Approximate values from a learned model (not simulated directly):

[ML-r2SCAN+U] Cs3U2SCl10 [I4/mmm]: formation energy = -2.12 eV/atom
[ML-r²SCAN] Ta3O8 [P2_1/c]: formation energy = -2.89 eV/atom